Predictions of a model fitted to DFT for materials that may not exist:

ML-r²SCAN with hybrid band edges predicts that amorphous Ta0.6Ge0.4O2.3 on InP (remark: a learned potential made the glass; this method failed a lab check) has a CBO (Ta0.6Ge0.4O2.3 − InP) of 2.09 eV.

ML-r²SCAN with hybrid band edges gives amorphous Hf0.9Er0.1O1.95 on Si (remark: a learned potential made the glass; this method failed a lab check; 4f levels left out) a CBO (Hf0.9Er0.1O1.95 − Si) of 1.55 eV.

ML-r²SCAN with hybrid band edges predicts that the a-Sc0.6Sm0.4O1.5/4H-SiC interface (remark: a learned potential made the glass; this method failed a lab check; 4f levels left out) has a CBO (Sc0.6Sm0.4O1.5 − 4H-SiC) of 0.26 eV.

ML-r²SCAN with hybrid band edges gives the a-Zr0.9P0.1O2.05/MoS2 monolayer interface (remark: a learned potential made the glass; this method failed a lab check) a CBO (Zr0.9P0.1O2.05 − MoS2) of 1.89 eV.

ML-r²SCAN with hybrid band edges gives the a-Zn0.9Zr0.1O1.1/GaAs interface (remark: a learned potential made the glass; this method failed a lab check) a CBO (Zn0.9Zr0.1O1.1 − GaAs) of -0.28 eV.

ML-r²SCAN with hybrid band edges predicts that the a-Nb0.9Ga0.1O2.4/3C-SiC interface (remark: a learned potential made the glass; this method failed a lab check) has a CBO (Nb0.9Ga0.1O2.4 − 3C-SiC) of 0.73 eV.

ML-r²SCAN with hybrid band edges predicts that the a-Al0.5P0.5O1.45N0.36/GaN interface (remark: a learned potential made the glass; this method failed a lab check) has a CBO (Al0.5P0.5O1.45N0.36 − GaN) of 3.69 eV.

ML-r²SCAN with hybrid band edges predicts that the a-Ho0.8Zr0.2O1.37N0.15/MoS2 monolayer interface (remark: a learned potential made the glass; this method failed a lab check; 4f levels left out) has a CBO (Ho0.8Zr0.2O1.37N0.15 − MoS2) of 3.06 eV.

ML-r²SCAN with hybrid band edges predicts that the a-In0.7Ga0.3O1.5/GaP interface (remark: a learned potential made the glass; this method failed a lab check) has a CBO (In0.7Ga0.3O1.5 − GaP) of -1.52 eV.

ML-r²SCAN with hybrid band edges gives the a-Be0.9Hf0.1O1.1/SiGe interface (remark: a learned potential made the glass; this method failed a lab check) a CBO (Be0.9Hf0.1O1.1 − SiGe) of 3.11 eV.

ML-r²SCAN with hybrid band edges predicts that amorphous B0.9Nb0.1O1.6 on monolayer MoTe2 (remark: a learned potential made the glass; this method failed a lab check) has a CBO (B0.9Nb0.1O1.6 − MoTe2) of 1.42 eV.

ML-r²SCAN with hybrid band edges gives the a-YTaO4/MoS2 monolayer interface (remark: a learned potential made the glass; this method failed a lab check) a CBO (YTaO4 − MoS2) of 2.20 eV.